These calculated values have been blurred a little, so none is exact

formula & space group & system & functional & remark & result \\
\hline
monoclinic HfO2 & - & single C atom replacing O directly beside the C-on-O substitution & approximate HSE06 & a level of C_O–C_O may be missing & location of ε(-1/-2) above the valence band edge 4.03 eV \\
Hf0.5Zr0.5O2 in hafnia's polar orthorhombic form, with Hf and Zr in alternate (001) planes & - & first-neighbour pair formed by Ti occupying one Hf site and a single Sc atom replacing Hf & approximate HSE06 & - & thermodynamic -2/-3 level above the valence band 5.01 eV \\
alpha-Al2O3 & R-3c & 1NN complex of a single C atom replacing O with La at a site normally held by Al & approximate HSE06 & C_O–La_Al(+6) may not be converged; C_O–La_Al(+4) may not be converged; the host may rearrange around C_O–La_Al(+4); the host may rearrange around C_O–La_Al(+6) & energy of the +6/+4 transition above the valence band top 1.18 eV \\
4H-SiC & - & nearest-neighbor pair of interstitial O and Mg substituting for Si & approximate HSE06 & - & energy of the -1/-2 transition above the valence band top 2.81 eV \\